Compound, Method, Remark, Result
β-Al0.75In0.5Ga0.75O3/β-Al1.25Ga0.75O3 on β-Ga2O3(001), an ML model of a dielectric-dependent hybrid with spin–orbit coupling, this method failed a lab check, valence band step from β-Al1.25Ga0.75O3 to β-Al0.75In0.5Ga0.75O3 0.3 eV
β-(In0.25Ga0.75)2O3/β-Ga2O3 grown on β-Ga2O3(001), an ML model of a dielectric-dependent hybrid with spin–orbit coupling, this method failed a lab check, valence band step from β-Ga2O3 to β-In0.5Ga1.5O3 0.1 eV
La0.5Bi0.5AlO3/PbZrO3 grown on SrGeO3(001), an ML model of a dielectric-dependent hybrid with spin–orbit coupling, this method failed a lab check, valence band step from PbZrO3 to La0.5Bi0.5AlO3 -0.7 eV
β-Al0.75In0.25GaO3/β-(Al0.375Ga0.625)2O3 grown on β-Al0.5Ga1.5O3(001), an ML model of a dielectric-dependent hybrid with spin–orbit coupling, this method failed a lab check, valence band step from β-Al0.75Ga1.25O3 to β-Al0.75In0.25GaO3 0.1 eV
K0.5Na0.5NbO3/CaZrO3 grown on SrZrO3(001), an ML model of a dielectric-dependent hybrid with spin–orbit coupling, this method failed a lab check, valence band step from CaZrO3 to K0.5Na0.5NbO3 0.8 eV
KNbO3/SrZr0.75Hf0.25O3 on BaSnO3(001), an ML model of a dielectric-dependent hybrid with spin–orbit coupling, this method failed a lab check, valence band step from SrZr0.75Hf0.25O3 to KNbO3 0.7 eV
KTaO3/NaNbO3 on SrGeO3(001), an ML model of a dielectric-dependent hybrid with spin–orbit coupling, this method failed a lab check, valence band step from NaNbO3 to KTaO3 0.0 eV
β-Al0.25In0.5Ga1.25O3/β-Al1.25In0.5Ga0.25O3 grown on β-Al0.75In0.25GaO3(010), an ML model of a dielectric-dependent hybrid with spin–orbit coupling, this method failed a lab check, valence band step from β-Al1.25In0.5Ga0.25O3 to β-Al0.25In0.5Ga1.25O3 0.3 eV
La0.5Bi0.5ScO3/K0.5Ag0.5NbO3 grown on SrTiO3(001), an ML model of a dielectric-dependent hybrid with spin–orbit coupling, this method failed a lab check, valence band step from K0.5Ag0.5NbO3 to La0.5Bi0.5ScO3 0.6 eV
NaSbO3/Ba0.5Pb0.5Hf0.5Ti0.5O3 grown on Ba0.5Sr0.5HfO3(001), an ML model of a dielectric-dependent hybrid with spin–orbit coupling, this method failed a lab check, valence band step from Ba0.5Pb0.5Hf0.5Ti0.5O3 to NaSbO3 -0.9 eV
NaTa0.25Nb0.75O3/PbGeO3 on SrHf0.5Ge0.5O3(001), an ML model of a dielectric-dependent hybrid with spin–orbit coupling, this method failed a lab check, valence band step from PbGeO3 to NaTa0.25Nb0.75O3 -0.9 eV
BaSnO3/BaSn0.5Ge0.5O3 grown on Sr0.5Ca0.5HfO3(001), an ML model of a dielectric-dependent hybrid with spin–orbit coupling, this method failed a lab check, valence band step from BaSn0.5Ge0.5O3 to BaSnO3 -0.5 eV